# Machine-learning estimates for possibly hypothetical materials

Compound & Space group & Case & Functional & Remark & Formation energy (EF = Eg/2) [eV] \\
\hline
monoclinic ordered Mg₀.₇₅Zn₀.₂₅O & Cm, #8 & Al_Zn defect, in the growth that favours it most & ML-r²SCAN with HSE06 band edges & further charges may be stable & -0.80 \\